These calculated values have been blurred a little, so none is exact.

What does approximate HSE06 + SOC give for the ΔE_seg (bulk reference) of Sb-doped a-Ni₀.₅₀Si₀.₅₀/Si contact sample 4 (dopant on Si site 1, layer 1, coordination: 1 Ni + 3 Si)? about -1.12 eV.
Property: E_bind for Ge_Si⁰ + O_N⁻¹ -> (Ge_Si–O_N)⁻¹ (isolated defects minus complex); system: the oxygen–germanium complex (O_N–Ge_Si) in beta-silicon nitride (remark: the host may rearrange around O_N(-1)); approximate DFT-r2SCAN value: about 1.86 eV.
Approximate DFT-r2SCAN predicts the ΔE relative to the closest pair (lowest found, q = -2, d = 4.27 Å) for C on O's site next to Ge on Zr's site in monoclinic ZrO2 (P21/c) to be 1.02 eV.
The approximate DFT-r2SCAN data give the migration barrier ΔEm in all three dimensions (upper limit) for oxygen-vacancy-assisted migration of oxygen-site nitrogen in zircon-type hafnium orthosilicate (I4₁/amd, no. 141, q=+1) (remark: In r2SCAN a form with the empty site further from the guest, or the host further rearranged, lies up to 0.4 eV below the lowest compact form) as 2.50 eV.
For the InAlP (In fraction 0.6875)/InAlAs (In fraction 0.25) interface, strained to GaAs (001), the approximate HSE06 + SOC conduction band lineup (second layer measured from the first layer) is -0.24 eV.
Property: (+2/+1) double donor level above the valence band; system: the oxygen–germanium complex (Oᵢ–Ge_Si) in quartz (silicon dioxide) (P3₂21, no. 154); approximate PBE0 value: 0.83 eV.
Based on approximate r2SCAN with HSE06 band edges, the EF − Ev at the interface for the InGaAs₂(001)–AuSn interface (remark: this method failed its lab check) is estimated at 0.83 eV.
Estimated change in electron barrier height (ΔΦB,n) for a-Ti₀.₅₀Si₀.₅₀/Si (wide contact sample 6, dopant: B_Si, plane 2, site 5, NN: 4 Si) (approximate HSE06 (Ansatz, unrelaxed)): 0.29 eV.
System: a LaSb(100)/PbF₂(110) Schottky contact (remark: this method failed a lab check: a barrier's change between two metals on one substrate); functional: approximate r2SCAN+rVV10 with HSE06 band edges; EF − Ev at the interface: about 3.29 eV.
For the zirconium–magnesium complex (Zr_Hf–Mg_Hf) in ferroelectric orthorhombic hafnium dioxide, approximate DFT-HSE06 gives the E_bind for Fermi energy at the conduction band edge (isolated defects minus complex) as about -0.4 eV.
Approximate dielectric-dependent hybrid + SOC valence band lineup (first layer measured from the second layer) for the BaTiO₃/BaHf₀.₂₅Ge₀.₇₅O₃ interface, strained to SrTiO₃ (001): 0.58 eV.
Note that the approximate DFT-r2SCAN partition energy ΔE_part (in Ge relative to in Si) for Cu as an interstitial at the interface of Ge on Si(001) (1.69×10¹⁴ per cm²) (remark: another sort of site lies lower) is 0.5 eV.
The approximate r2SCAN (Ansatz, on VASP's structure) ΔE_seg (bulk reference) for Se for Si in plane 2 (site 1, with 4 Si as neighbours) at a contact of amorphous Ti0.50Si0.50 on Si, sample 19 is about -1.85 eV.
For a Cu₃Sn(100)/SiO₂(101) (P4₁2₁2) Schottky contact (remark: this method failed a lab check: a barrier's change between two metals on one substrate), the approximate r2SCAN+rVV10 with HSE06 band edges Ec − EF at the interface is 3.12 eV.
Approximate DFT-r2SCAN predicts the energy to transfer the dopant from the Al₀.₂₅Ga₀.₇₅As interior to the interface for Bi_As at the Al₀.₂₅Ga₀.₇₅As/GaAs(001) interface (0.78×10¹⁴ cm⁻²) to be about 0.0 eV.
Within the approximate r2SCAN with HSE06 band edges approximation, the Ec − EF at the interface for Ta5Si3 on Si(111), with segregated Pt (remark: this method failed its lab check) takes the value about 0.9 eV.
Property: unrelaxed work of separation W_sep; system: monolayer HfS2 on TaN(110); approximate r2SCAN+rVV10 value: about 2.1 J/m^2.
System: the titanium–fluorine complex (Ti_Hf–F_O) in monoclinic hafnium dioxide; functional: approximate DFT-r2SCAN; ΔE relative to the closest pair (lowest found, q = +1, d = 4.87 Å): about 0.0 eV.
